Cu4GaPt in P-3m1, migration of the Pt interstitial, path: the easiest / ML-r2SCAN on a learned potential's paths / diffusion barrier 0.64 eV
AgInSe2 in P-4m2, migration of the Ag interstitial, ion charge: 1, path: the easiest / ML-r2SCAN on a learned potential's paths / diffusion barrier 0.08 eV
ordered Ti0.125Hf0.875O2 in Immm, vacancy-mediated O self-diffusion, ion charge: -2, path: the easiest / ML-r2SCAN on a learned potential's paths / diffusion barrier 0.89 eV
HfO18Sr6Ti3Zr2 in Fm-3m, vacancy-mediated Sr self-diffusion, ion charge: 2, path: the easiest / ML-HSE06 on a learned potential's paths / diffusion barrier 3.59 eV
MgO3Sn in R-3, vacancy-mediated O self-diffusion, ion charge: -2, path: the easiest / ML-r2SCAN on a learned potential's paths / diffusion barrier 1.18 eV
Ag4CO6Se in P4mm, vacancy-mediated Ag self-diffusion, ion charge: 3, path: the easiest / ML-HSE06 on a learned potential's paths / diffusion barrier 0.11 eV
Mg2S3Zn in Fdd2, migration of the Mg interstitial, ion charge: 2, path: the easiest / ML-r2SCAN on a learned potential's paths / diffusion barrier 0.78 eV
Ni2ScZn3 in P6/mmm, migration of the Zn interstitial, path: the easiest / ML-r2SCAN on a learned potential's paths / diffusion barrier 0.35 eV
GeP2Zn in I-42d, vacancy-mediated Zn self-diffusion, ion charge: 2, path: the easiest / ML-r2SCAN on a learned potential's paths / diffusion barrier 1.55 eV
Br8K2PtRe in P4_122, migration of the Br interstitial, ion charge: -1, path: the easiest / ML-r2SCAN+rVV10 on a learned potential's paths / diffusion barrier 0.49 eV
Cu, vacancy-mediated Cu self-diffusion, path: the easiest / ML-r2SCAN on a learned potential's paths / diffusion barrier 0.80 eV
Mn24SnTa in Fmm2, migration of the Mn interstitial, path: the easiest / ML-r2SCAN on a learned potential's paths / diffusion barrier 0.57 eV
K2Se3Ti in C2/c, migration of the Ti interstitial, ion charge: 1, path: the easiest / ML-r2SCAN+rVV10 on a learned potential's paths / diffusion barrier 0.84 eV
CoRu7 in P-6m2, Ru migration by the vacancy mechanism, path: the easiest / ML-r2SCAN on a learned potential's paths / diffusion barrier 2.02 eV
BiPd6Se in R-3m, migration of the Se interstitial, path: the easiest / ML-r2SCAN on a learned potential's paths / diffusion barrier 0.77 eV
P2O5 in C2/m, O migration by the vacancy mechanism, charge: -2, path: the easiest / ML-HSE06 on a learned potential's paths / diffusion barrier 0.85 eV